A fitted model's guesses (not simulated directly):

| Crystal | Symmetry | Case | Method | Remark | Result |
|---|---|---|---|---|---|
| Zr4Hf2Y9N12 | C2/m, monoclinic | - | ML-r²SCAN | - | shear modulus 115 GPa |
| Co41Fe28B23Ta8 amorphous alloy | - | - | ML-r²SCAN | a learned potential made the glass | formation energy -0.03 eV/atom |
| SrBiAsO5 | Pm | - | ML-r²SCAN | - | hole mass 2.00 m_e |
| Fe2Mn5O8 | P1, triclinic | - | ML-r2SCAN+U | without LO-TO splitting | top optical phonon 569 cm-1 |
| ScAsO4 (scandium arsenate) | I41/amd, tetragonal | point defect Ge_As | ML-r2SCAN with HSE06 band edges | further charges may be stable | transition level above valence band (0/-1) 1.36 eV |
| GaIn2Ca8 | Immm, orthorhombic | - | ML-r²SCAN | - | energy of formation -0.35 eV/atom |
| CaB2O4 (calcium metaborate) | P21/m, monoclinic | point defect Ca_B | ML-r2SCAN with HSE06 band edges | further charges may be stable | transition level above valence band (0/-1) 1.75 eV |
| Al (aluminum) | - | isolated Si solute atom | ML-r²SCAN | - | heat of solution from its element 0.66 eV |
| Al in W at 600 K | - | - | ML-r²SCAN | - | free energy of segregation to grain boundaries -0.56 eV |
| ZnPt6Ni5 | Immm, orthorhombic | - | ML-r²SCAN | - | plasma frequency 5.21 eV |
| BaRa2As2 | P-3m1 | - | ML-r2SCAN+rVV10 | without LO-TO splitting | top optical phonon 123 cm-1 |
| VCaLiO4 | I-4, tetragonal | - | ML-HSE | - | estimated band gap 5.35 eV |
| ordered Zr0.75Ti0.25O2 | P-1, triclinic | one zirconium and one titanium atom with their lattice sites swapped, charge: 0 | ML-r²SCAN | - | energy to exchange two nearby atoms -0.06 eV |
| In3GeTe8Pb2 | Cc, monoclinic | - | ML-r2SCAN+rVV10 | - | energy of formation -0.30 eV/atom |
| HfB2(10-11) on top of Si(100), fit 2 | - | - | ML-r2SCAN+rVV10 | this method failed a lab check | work of separation 2.61 J/m² |
| ScTiSbO6 | Cm | - | ML-r2SCAN, quasi-harmonic to first order | - | mean linear thermal expansion at 300 K by r2SCAN 4.9 10⁻⁶/K |
| ordered Zr2Sn0.5Ge0.5 | P4/mcc, tetragonal | (110) slab | an ML model of the study of adsorption in HSE06+D4 (starting from r2SCAN's structures) | - | adsorption energy of OH by HSE06+D4 -2.44 eV |
| VBiKCl6 | P-31c, trigonal | - | ML-r2SCAN+U+rVV10 | - | mean electron mass 1.76 m_e |
| YScPo3 | Pmna | - | ML-r2SCAN, quasi-harmonic to first order | - | mean linear thermal expansion at 300 K by r2SCAN 13.5 10⁻⁶/K |
| amorphous Sb12Te26Se62 | - | - | an ML model of a learned potential | - | density 4.99 g/cm³ |
| Ni2B on AlGaN2(0001) | - | - | ML-r2SCAN with HSE06 band edges | this method failed a lab check | electron barrier 2.10 eV |
| MgMoN2(0001)/GaAs(100) junction, fit 2 | - | - | ML-r2SCAN+rVV10 with HSE06 band edges | - | valence offset (film less substrate) 0.74 eV |
| NiIn on amorphous HfO2 | - | - | ML-r²SCAN | a learned potential made the glass | unrelaxed work of separation 0.49 J/m² |
| Sn5(PO4)6 | R3 | - | ML-HSE | - | estimated band gap 5.12 eV |
| MgZnS2 | I-42d | Mg vacancy, in the growth that favours it most | ML-r2SCAN+rVV10 with HSE06 band edges | further charges may be stable | formation energy with Fermi level in mid gap 1.59 eV |
| AuZnAlSe4 | P1, triclinic | - | ML-r²SCAN | - | electronic permittivity 9.0 |
| Sn3Ac | R-3m, rhombohedral | - | ML-r²SCAN | - | shear modulus 20.3 GPa |
| RuHf4C2 | Cmcm, orthorhombic | - | ML-r²SCAN | - | phonon-limited resistivity at 300 K 40.8 μΩ cm |
| BaB2O4 (BBO) | P21/c, monoclinic | (012) slab | ML-r²SCAN | - | surface energy 0.66 J/m2 |
| a-Ba45Se34Ge21 | - | - | ML-r2SCAN+rVV10 | a learned potential made the glass | density 5.09 g/cm³ |
| GaZn2CuSe4 | I-42m, tetragonal | point defect Li_Zn | ML-r2SCAN with HSE06 band edges | further charges may be stable | transition level above valence band (0/-1) 0.08 eV |
| HfTi2N | P63/mmc, hexagonal | (0001) slab | an ML model of the study of adsorption in HSE06 (starting from r2SCAN's structures) | - | adsorption energy of OH by HSE06 -2.83 eV |